Estimates, from a fitted model

For each compound: ML-estimated Debye temperature Θ_D [kelvins]; ML-estimated heat of formation [eV per atom]
BaCu5.8Ag0.2P2 = 280 -0.34
EuCo5SnGe4 = 360 -0.35
SrKSb (P63/mmc) = 210 -0.89
CaZn3AgSbP2 = 280 -0.51
GeSb = 220 -0.02
Ba₀.₇Sr₀.₃Cu₁.₈₆P₂ = 300 -0.67
Ba₀.₄₂Ni₄Sb₁₁.₂₉Sn₀.₇₁ = 260 -0.23
Al0.05B4.23C0.66Si0.06 = 1100 -0.09
AlAu = 250 -0.41
EuSb₃Fe = 220 -0.52
Nb0.56Ta0.44 = 250 -0.04
SiBi = 170 0.04
Zn₄MnO₅ = 400 -1.85
Ca₀.₉₅Eu₀.₀₅Au₁.₈₆P₂ = 210 -0.61
Rb2CaAs(SH)S3 = 200 -1.14
RbP₂ = 190 -0.48